These calculated values have been blurred a little, so none is exact

Interstitial N atoms in the 0 charge state in WS2 (bulk 2H, unpaired electrons: 1) was studied in approximate r2SCAN, where its hopping barrier for long-range diffusion (within the (0 0 1) plane) equals 2.42 eV. Interstitial Ta in the +2 charge state in GaP in F-43m (zinc-blende, unpaired electrons: 3) was studied in approximate r2SCAN (remark: If the spin changes on the way, to 1 unpaired electrons, the barrier in r2SCAN could be as low as 1.89 eV; If the spin changes on the way, to 1 unpaired electrons, the barrier in HSE06 could be as low as 2.06 eV), where its migration energy (in all three dimensions) equals 1.97 eV. Within approximate HSE06, a single Ti atom replacing Hf paired with a vacancy left by a missing Si atom at nearest-neighbour distance in zircon-type HfSiO4 (remark: Ti_Hf–v_Si can rearrange into a lower defect; v_Si can rearrange into a lower defect) is found to have an energy lowering upon pairing, Ti_Hf(0) + v_Si(-1) → Ti_Hf–v_Si(-1) of 1.24 eV. One As atom in place of a host Ga atom and S at a site normally held by As side by side in zinc-blende GaAs in F-43m was studied in approximate HSE06 (remark: at or just beyond a band edge in HSE06), where its transition level above valence band (+1/-1) equals 0.8 eV. Within approximate HSE06, Si on the Hf sublattice paired with substitutional Ta on the Hf site at nearest-neighbour distance in ferroelectric orthorhombic HfO2 (remark: some electrons of Si_Hf–Ta_Hf(-7) may be the host's own; Si_Hf–Ta_Hf(-7) may not be converged; some electrons of Ta_Hf(-5) may be the host's own; Ta_Hf(-5) may not be converged) is found to have a pair binding energy at total charge -7 of -0.75 eV. Within approximate HSE06, the V_Ca-V_Ca complex in CaF2 in Fm-3m (remark: v_Ca–v_Ca(-3) may not be converged; v_Ca–v_Ca(-4) may not be converged) is found to have a ε(-3/-4) above the valence band maximum of 3.21 eV. Within approximate HSE06, a vacant Si site with Al at a site normally held by Si as its nearest neighbour in silicon is found to have a ε(+1/0) referenced to the valence band edge of 0.47 eV. A nearest-neighbor pair of a H_i interstitial and a B_Si substitution in α-quartz SiO2 was studied in approximate HSE06, where its position of the +1/0 level above the VBM equals 0.46 eV. Within approximate r2SCAN, He on interstitial sites in TiC (rock-salt) is found to have a diffusion barrier (in all three dimensions) of 0.35 eV. Within approximate HSE06, Ga on the Al sublattice directly beside Ga occupying one Al site in α-Al2O3 is found to have a binding energy (Fermi level at the valence band's top) of -0.14 eV. The Ge monovacancy with one As atom in place of a host Si atom as its nearest neighbour in zinc-blende SiGe (an ordered alloy) was studied in approximate HSE06 (remark: As_Si–v_Ge(-1) can rearrange into a lower defect; v_Ge(-2) can rearrange into a lower defect), where its energy lowering upon pairing, As_Si(+1) + v_Ge(-2) → As_Si–v_Ge(-1) equals 1.67 eV. Within approximate HSE06, the C_Si-C_i complex in 4H-SiC is found to have a binding energy associated with C_Si(0) + C_i(-1) → C_Si–C_i(-1) of 3.27 eV.